Estimates, from a fitted model

Columns: ML-estimated band gap [eV]; ML-estimated average atomic volume [Å³]; ML-estimated CTE [10⁻⁶ K⁻¹]; ML-estimated compression modulus [GPa]; ML-estimated melting point [K]
KLaCl4 = 6.76, 28.3, 24.8, 27, 977
In0.04Bi1.96Te3 = 0.21, 33.7, 15.3, 34, 857
Rb0.96K0.04Tb2AgSe4 = 1.75, 27.2, 15.1, 47, 1483
Ba3PrAl4F21 = 10.22, 13.05, 18.7, 53, 1040
NaCl0.1I0.9 = 5.69, 33.0, 45.5, 17, 911
orthorhombic Rb0.4K1.6TbO3 (#36) = 3.97, 18.27, 17.9, 58, 1426
NaCuMoHO5 = 2.57, 12.31, 14.4, 51, 1013
Tl3Cr2F9 = 3.20, 15.78, 24.5, 32, 955
tetragonal YAgTeO (#129) = 2.02, 20.1, 15.1, 72, 1599
Ni0.1Mn0.9GeN2 = 2.54, 11.87, 5.2, 170, 1674
NaIr(PO4)2 = 1.31, 12.56, 14.9, 50, 993
RhBr3 = 1.50, 25.5, 22.5, 24, 730
Cd2CuO2F2 = 2.62, 12.59, 13.8, 110, 1283
Mn0.95As0.05Ga2Se4 = 2.49, 24.8, 8.5, 43, 1259
Sr0.1Ba0.9O = 4.16, 20.8, 16.2, 75, 2072
KN0.8P0.2O3 = 4.08, 15.36, 41.1, 19, 608
orthorhombic ScPS4 (#72) = 2.46, 22.5, 13.3, 27, 1099
AlC = 2.19, 10.82, 7.4, 180, 2133
B2Ru2O7 = 1.49, 9.25, 5.4, 210, 1507
hexagonal SmMg3P3 (#194) = 1.24, 21.9, 10.4, 62, 1737
Sn1.02Ge0.94Al2.93Se0.1 = 0.76, 21.6, 12.5, 66, 793
CsSb2Se4F = 1.53, 30.0, 23.8, 19, 759
Y0.4La0.6TaO4 = 4.48, 13.20, 9.2, 150, 2171
Ag2GaAlSe4 = 2.20, 24.2, 6.6, 55, 1165
Cu1.83Bi0.17O = 2.16, 13.59, 4.8, 100, 1281
K3Bi9P2O20 = 3.09, 16.26, 16.3, 47, 1128
IrOSe0.85S0.15 = 0.98, 14.71, 7.7, 170, 1500
Fe0.99Mn0.01S3 = 1.01, 16.62, 12.3, 73, 1088
Er0.7Ca0.3MnO3 = 1.51, 11.10, 9.2, 180, 2003
Sr2P5 = 1.30, 23.1, 11.7, 44, 1347
Ba0.34Sr1.66ZnWO6 = 3.64, 12.76, 11.1, 140, 1882
Rb2MnSnTe4 = 1.13, 36.7, 26.2, 15, 975